## melt-quenched amorphous iron-niobium-aluminum-boron (85 at.% Fe, 7 at.% Nb, 3 at.% Al and 5 at.% B)
ML-DFT (r2SCAN) results
remark: a learned potential made the glass
formation energy: 0.11 eV atom⁻¹

## CuRhSn3Ti6 (P-1, #2)
ML-DFT (r2SCAN) results
bulk modulus: 123 GPa

## glassy Al34.7Ca6.6O58.7
ML-r2SCAN with HSE06's shift results
remark: a learned potential made the glass; this method failed a lab check
predicted optical gap E_opt from Tauc extrapolation: 5.54 eV

## Si/Ge0.96875Sn0.03125 on Si0.75Ge0.25(001)
ML-HSE06 with spin–orbit coupling results
remark: this method failed a lab check
VBO (Si relative to Ge0.96875Sn0.03125): -1.01 eV

## InGaAs2(001)–CoAl interface
ML-r2SCAN with HSE06 band edges results
remark: this method failed a lab check
n-type Schottky barrier: -0.08 eV

## La5LiTe4(130) surface (I4/m, #87)
ML-DFT (r2SCAN) results
surface energy σ: 0.53 J/m2

## glassy germanium-arsenic-antimony-tellurium (8 at.% Ge, 5 at.% As, 5 at.% Sb and 82 at.% Te)
ML-r2SCAN+D3 results
remark: a learned potential made the glass
predicted bandgap without tail states: 0.89 eV

## junction between Al0.9375In0.0625P and Al0.5625In0.4375As grown on GaAs(001)
ML-HSE06 with spin–orbit coupling results
remark: this method failed a lab check
CBO (In0.4375Al0.5625As relative to In0.0625Al0.9375P): 0.44 eV

## In2MgRuTe2 (I4/mcm, #140)
ML-DFT (r2SCAN) results
bulk modulus: 60 GPa

## Bi(01-12)–1L Bi2Se3 interface
ML-r2SCAN+rVV10 with HSE06 band edges results
remark: this method failed a lab check
n-type Schottky barrier: -0.75 eV

## Ta(110) bonded to Mo-terminated A15-structured Mo3Si(110)
ML-r2SCAN+rVV10 results
remark: this method failed a lab check
interfacial work of separation: 4.94 J/m2

## SrTe5Zn4 (P3m1, #156)
ML-r2SCAN and r2SCAN+rVV10 results
electronic part of the relative permittivity (εel): 7.20

## In5S13Se2Ta3 (P2/m, #10)
ML-r2SCAN+rVV10 results
shear modulus of elasticity: 19.6 GPa

## β-Ga2O3(100)–VNi3 interface
ML-DFT (r2SCAN) results
interfacial energy γ: 1.12 J/m2

## Fe8GeNb3 (P3m1, #156)
ML-DFT (r2SCAN) results
bulk modulus: 164 GPa

## CoO6PtY2(111) surface (P21/c, #14)
ML-RPBE results
RPBE ΔE_ads(*O): 1.41 eV

## glassy La26.8Si7.2Hf3.8O62.2
ML-r2SCAN with HSE06's shift results
remark: a learned potential made the glass; this method failed a lab check
predicted optical gap E_opt from Tauc extrapolation: 5.42 eV

## FeO6Sc2Tm (R-3, #148)
ML-r2SCAN+U results
conduction-band effective mass: 17.6 mₑ

## AsInSeZn (R3m, #160)
ML-DFT (r2SCAN) results
isotropic average of the lattice thermal conductivity tensor at 300 K without isotopic disorder (phonon Boltzmann equation, r2SCAN meta-GGA): 9.7 W m⁻¹ K⁻¹

## CuVZr2(111) surface (Fm-3m, #225)
ML-RPBE results
RPBE ΔE_ads(*H): -0.81 eV

## F5KSe (Pbcm, #57)
ML-DFT (r2SCAN) results
electronic part of the relative permittivity (εel): 2.09

## Ir3Si/ZrO2 gate stack
ML-DFT (r2SCAN) results
remark: a learned potential made the glass
unrelaxed work of adhesion: 1.92 J/m2

## MgRh5Si2 (Pbam, #55)
ML-DFT (r2SCAN) results
free-carrier plasma frequency: 2.71 eV

## Ba2CuLiN2 (P42/mnm, #136)
ML-r2SCAN+rVV10 results
free-carrier plasma frequency: 0.95 eV

## HO3PdPr (C2/m, #12)
ML-DFT (r2SCAN) results
electronic part of the relative permittivity (εel): 6.18

## Ni5RuSb6(310) surface (Pmc21, #26)
ML-RPBE results
RPBE ΔE_ads(*S): -0.64 eV

## glassy germanium-tellurium-sulfur (40 at.% Ge, 44 at.% Te and 16 at.% S)
ML-r2SCAN+rVV10 results
remark: a learned potential made the glass
elastic modulus: 24.6 GPa

## MoNa6Nb7Os10Pb4 (P-1, #2)
ML-DFT (r2SCAN) results
shear modulus of elasticity: 33.0 GPa

## Sr3CaTi4O12 (Pm)
ML-DFT (r2SCAN) results
hole effective mass: 2.36 mₑ

## film of MnPt(110) (P4/mmm) on MgGeN2(100) (Pna21)
ML-r2SCAN+rVV10 with HSE06 band edges results
remark: this method failed a lab check
n-type Schottky barrier: 2.18 eV

## Ag2Hg3O11Pb3Te (Pnma, #62), at 300 K
ML-DFT (r2SCAN) results
isotopically pure lattice thermal conductivity: 0.75 W m⁻¹ K⁻¹

## K3VO3S (P21/m), Cr on V's site
ML-DD-RSH-CAM results
remark: further charges may be stable
(+/0) charge transition level above the VBM: 1.80 eV